Machine-learning estimates, not calculations

- P63/mcm Ti5Si3(10-10) on Fd-3m LaRu2(100): ML-estimated r2SCAN+rVV10 ideal work of separation (W_sep) 3.99 J/m^2
- tetragonal K2PdCl4 (100)/tetragonal BaS3 (101): ML-estimated r2SCAN+rVV10 ideal work of separation (W_sep) 0.46 J/m^2
- hexagonal LaGa2 (10-11)/tetragonal TiAlN2 (001) [rock salt (100)]: ML-estimated r2SCAN+rVV10 ideal work of separation (W_sep) 1.74 J/m^2
- hexagonal AlN (10-10)/orthorhombic AlInN2 (100) [wurtzite (11-20)]: ML-estimated r2SCAN+rVV10 ideal work of separation (W_sep) 2.27 J/m^2